These calculated values have been blurred a little, so none is exact.

For WSSe/WSe₂ bilayer (remark: this method failed a lab check: barrier for holes), the hole barrier from the lower sheet into the upper at the approximate r2SCAN+rVV10 with HSE06 band edges level of theory is -0.06 eV.
This section concerns the complex formed by a Mg substitutional on Si and a Si-on-C antisite in 4H-carborundum (P6₃mc), whose lowest energy found relative to the nearest pair (charge -2, 3.61 Å apart) in approximate r2SCAN meta-GGA is -0.4 eV.
Evaluating the hole barrier from the first layer into the second for an In₀.₂₅Al₀.₆₈₇₅Ga₀.₀₆₂₅N/AlₓGa₁₋ₓN (x = 0.25) heterostructure, (101̄0) orientation, at the in-plane lattice constant of GaN (remark: this method failed a lab check: barrier for holes) with approximate HSE06 + SOC gives about -0.20 eV.
In the case of Sr/GaP(110) (remark: this method failed a lab check: a barrier's change between two contacts on one III–V crystal; this method failed a lab check: a barrier's change between two nitrides or other such compounds on Si or Ge), the electron barrier from approximate r2SCAN with HSE06 band edges is 1.01 eV.
In approximate HSE06 hybrid DFT, the binding energy (positive if they attract) (between neutral defects) associated with the complex formed by an Al substitutional on Hf and a Ca substitutional on Hf in monoclinic hafnium(IV) oxide (remark: the host may rearrange around Al_Hf–Ca_Hf(0); the host may rearrange around Ca_Hf(0)) is about 1.10 eV.
